Machine-learning estimates, not calculations

ML-estimated r2SCAN+rVV10 gives Ir(111) on MoB(110) (α-MoB structure) (remark: this method has passed no lab check, and failed one on pairs that react) a work of separation of 4.6 J/m2. ML-estimated r2SCAN+rVV10 predicts that Pnma Ru4Si3(001) on Cmc21 Cs2S3(010) (remark: this method failed a lab check: work of separation) has a work of separation of 0.8 J/m2. ML-estimated r2SCAN+rVV10 predicts that a film of β-Co(100) on YB₂(10-11) has a work of separation of 3.6 J/m2. ML-estimated r2SCAN+rVV10 predicts that a film of YAg(100) on SrNbO₃(101) has a work of separation of 2.3 J/m2. ML-estimated r2SCAN+rVV10 gives a film of V₃B₄(110) on TaRu(111) a work of separation of 4.6 J/m2. ML-estimated r2SCAN+rVV10 gives a film of TiTc(100) on Mo₂N(101) a work of separation of 5.9 J/m2. ML-estimated r2SCAN+rVV10 gives the La(001)/BeO(10−10) interface (remark: this method failed a lab check: a work of adhesion's change between two substrates) a work of separation of 0.7 J/m2. ML-estimated r2SCAN+rVV10 gives a film of Ir₂Si(001) on CsO(011) (remark: this method failed a lab check: work of separation) a work of separation of 0.7 J/m2. ML-estimated r2SCAN+rVV10 predicts that a film of PdSb₂(111) on Rb₂S(111) (remark: this method failed a lab check: work of separation) has a work of separation of 0.6 J/m2. ML-estimated r2SCAN+rVV10 gives a film of RbN₃(100) on Zr₂N₂S(0001) a work of separation of 0.5 J/m2. ML-estimated r2SCAN+rVV10 predicts that C2/m Pt3Si(110) on Cmcm CaAg(010) has a work of separation of 2.7 J/m2. ML-estimated r2SCAN+rVV10 predicts that a film of Gd₂BiO₂(103) on Sr₂Ta₂O₇(010) (remark: this method failed a lab check: work of separation) has a work of separation of 0.9 J/m2.